ML-RPBE predicts that the (107) Dy3Pt4Sn4 surface (space group No. 71) has an E_ad of N using RPBE of -0.04 eV.